Calculated results with some random noise added

According to approximate HSE06, Si on Al's site next to a vacancy of Al in wurtzite AlN (P63mc) (remark: v_Al can rearrange into a lower defect) has a complex binding energy for Si_Al (q = +1) + V_Al (q = 0) → (Si_Al-V_Al) (q = +1) (isolated defects minus complex) of 0.23 eV.

At the approximate HSE06 level, a native oxygen interstitial (Oᵢ) in monoclinic HfO₂ shows a (-2/0) charge transition level above the VBM of 2.66 eV.

At the approximate HSE06 level, Sn on In's site next to interstitial F in bixbyite In2O3 (Ia-3) (remark: F_i can rearrange into a lower defect) shows a complex binding energy for EF at midgap (isolated defects minus complex) of 0.6 eV.

According to approximate HSE06, a vacancy on the nitrogen sublattice next to carbon substituting for nitrogen (VN–CN) in sinoite (Si₂N₂O) (remark: C_N–v_N can rearrange into a lower defect; v_N can rearrange into a lower defect) has a complex binding energy for C_N (q = -1) + V_N (q = -1) → (C_N-V_N) (q = -2) (isolated defects minus complex) of -0.08 eV.

According to approximate r2SCAN, Au migration by the interstitial mechanism in BN (P63/mmc) (hexagonal, charge +1) has a migration energy in the (0 0 1) plane of 0.12 eV.

According to approximate HSE06, silicon substituting for gallium next to iron substituting for gallium (SiGa–FeGa) in beta-Ga₂O₃ has a (+1/+2) charge transition level below the CBM of 3.67 eV.

According to approximate r2SCAN, N migration by the interstitial mechanism in CdTe (F-43m) (zinc-blende, charge 0, unpaired electrons: 1) (remark: The search reached its limit of time before it had tried every likely hop, so a lower path is likelier than usual) has a migration barrier for 3D diffusion of 1.26 eV.

According to approximate HSE06, oxygen substituting for carbon next to germanium substituting for silicon (OC–GeSi) in 4H-SiC (P6₃mc) has a (0/+1) charge transition level above the VBM of 2.05 eV.

According to approximate r2SCAN, interstitial tantalum diffusion in zircon-type ZrSiO₄ (q=+5) has an energy barrier for migration along [0 0 1] of 1.91 eV.

At the approximate r2SCAN level, interstitial sulfur diffusion in rock-salt MgO (q=0) shows a migration barrier for 3D diffusion of 0.65 eV.

According to approximate HSE06, sodium substituting for copper next to magnesium substituting for copper (NaCu–MgCu) in cubic Cu₂O (Pn3̄m) (remark: the host may rearrange around Mg_Cu–Na_Cu(-1)) has a (-1/+1) charge transition level above the VBM of 1.78 eV.

At the approximate HSE06 level, titanium substituting for zirconium next to fluorine substituting for oxygen (TiZr–FO) in monoclinic ZrO₂ (remark: the host may rearrange around Ti_Zr(+2)) shows a complex binding energy for Fermi level at the host's own trapped hole's level (isolated defects minus complex) of -0.17 eV.

According to approximate HSE06, Ge migration by the vacancy mechanism in C (Fd-3m) (diamond-cubic, on C's site, paired with a vacancy of C, charge -2) has a migration barrier for 3D diffusion of 8.6 eV.

At the approximate HSE06 level, the hydrogen interstitial next to magnesium substituting for silicon (Hᵢ–Mg_Si) in α-quartz SiO₂ (P3₂21) (remark: Mg_Si–H_i(-3) is lower with its parts further apart; the host may rearrange around Mg_Si–H_i(-3); Mg_Si–H_i(-3) may not be converged) shows a complex binding energy for Mg_Si (q = -2) + Hᵢ (q = -1) → (Mg_Si-Hᵢ) (q = -3) (isolated defects minus complex) of -1.88 eV.

According to approximate HSE06, gallium substituting for aluminum next to gallium substituting for aluminum (GaAl–GaAl) in alpha-Al₂O₃ (remark: some electrons of Ga_Al–Ga_Al(-2) may be the host's own) has a (-2/0) charge transition level above the VBM of 7.55 eV.

At the approximate HSE06 level, Ca on La's site next to a vacancy of La in rhombohedral LaAlO3 (R-3c) (remark: the host may rearrange around Ca_La–v_La(+1); a lower state of Ca_La–v_La(+1) may be missing) shows a complex binding energy for Ca_La (q = 0) + V_La (q = +1) → (Ca_La-V_La) (q = +1) (isolated defects minus complex) of 1.49 eV.

According to approximate r2SCAN, interstitial lanthanum diffusion in bulk 2H-MoS₂ (q=+3) (remark: r2SCAN's barrier changed by -0.38 eV from the smaller supercell to the larger, so it may not be converged in the cell's size) has a migration energy in the (0 0 1) plane of 2.43 eV.

At the approximate HSE06 level, arsenic substituting for nitrogen next to arsenic substituting for nitrogen (AsN–AsN) in wurtzite GaN shows a complex binding energy for As_N (q = +1) + As_N (q = +1) → (As_N-As_N) (q = +2) (isolated defects minus complex) of 1.54 eV.

According to approximate r2SCAN, vacancy-mediated boron diffusion on the silicon sublattice in C54 TiSi₂ has an energy barrier for migration along [1 1 0] of 0.54 eV.

According to approximate HSE06, the hydrogen interstitial next to magnesium substituting for titanium (Hᵢ–Mg_Ti) in anatase (TiO₂) (remark: the host may rearrange around Mg_Ti–H_i(+2); the host may rearrange around Mg_Ti(+1)) has a complex binding energy for Mg_Ti (q = +1) + Hᵢ (q = +1) → (Mg_Ti-Hᵢ) (q = +2) (isolated defects minus complex) of -0.13 eV.

At the approximate r2SCAN level, B migration by the interstitial mechanism in GaAs (F-43m) (zinc-blende, charge -1) shows a migration barrier for 3D diffusion of 1.2 eV.

At the approximate HSE06 level, a substitutional sulfur impurity next to a substitutional phosphorus impurity (SSi–PSi) in c-Si shows a (0/+1) charge transition level above the VBM of 1.14 eV.

At the approximate HSE06 level, the hydrogen interstitial next to phosphorus substituting for selenium (Hᵢ–P_Se) in 2H-WSe₂ shows a complex binding energy for P_Se (q = -1) + Hᵢ (q = +1) → (P_Se-Hᵢ) (q = 0) (isolated defects minus complex) of 1.32 eV.

At the approximate HSE06 level, zinc substituting for gallium next to beryllium substituting for gallium (ZnGa–BeGa) in CuAu-I ordered In₀.₅Ga₀.₅As (alloy in an ordered configuration) shows a complex binding energy for neutral defects (isolated defects minus complex) of -0.3 eV.

At the approximate HSE06 level, fluorine substituting for oxygen next to boron substituting for beryllium (FO–BBe) in wurtzite BeO (P6₃mc) (remark: B_Be–F_O(-4) can rearrange into a lower defect; B_Be–F_O(-4) may not be converged; B_Be–F_O can rearrange into a lower defect) shows a complex binding energy for B_Be (q = -3) + F_O (q = -1) → (B_Be-F_O) (q = -4) (isolated defects minus complex) of 2.04 eV.

At the approximate HSE06 level, an oxygen–indium divacancy (VO–VIn) in monoclinic InGaZnO₄ (P2/m) (alloy in an ordered configuration) shows a complex binding energy for V_In (q = -3) + V_O (q = +2) → (V_In-V_O) (q = -1) (isolated defects minus complex) of 2.15 eV.

According to approximate HSE06, Al on Si's site next to Al on Si's site in HfSiO4 (I41/amd) (remark: the host may rearrange around Al_Si–Al_Si(+2)) has a complex binding energy for Al_Si (q = +1) + Al_Si (q = +1) → (Al_Si-Al_Si) (q = +2) (isolated defects minus complex) of 1.02 eV.

At the approximate HSE06 level, a vacancy of Zn next to a vacancy of Zn in zinc-blende ZnSe (F-43m) (remark: v_Zn–v_Zn can rearrange into a lower defect) shows a (-3/-2) charge transition level above the VBM of 1.94 eV.

At the approximate HSE06 level, a vacancy on the gallium sublattice next to tellurium substituting for antimony (VGa–TeSb) in zinc-blende GaSb shows a complex binding energy for Te_Sb (q = +1) + V_Ga (q = -3) → (Te_Sb-V_Ga) (q = -2) (isolated defects minus complex) of 0.92 eV.

At the approximate r2SCAN level, interstitial boron diffusion in rhombohedral LiTaO₃ (q=+3) shows an energy barrier for migration along [1 2 1̄] of 1.05 eV.

At the approximate r2SCAN level, vacancy-mediated tungsten diffusion on the copper sublattice in fcc Cu shows a migration barrier for 3D diffusion of 0.98 eV.

According to approximate HSE06, a vacancy on the zinc sublattice next to chlorine substituting for sulfur (VZn–ClS) in cubic ZnS has a complex binding energy for Cl_S (q = +1) + V_Zn (q = -2) → (Cl_S-V_Zn) (q = -1) (isolated defects minus complex) of 1.15 eV.